| compound | space group | functional | effective hole mass [mₑ] |
|---|---|---|---|
| monoclinic NaSbO<sub>2</sub>(OH)<sub>2</sub> | P2<sub>1</sub>/c | ML-r2SCAN+rVV10 | 9 |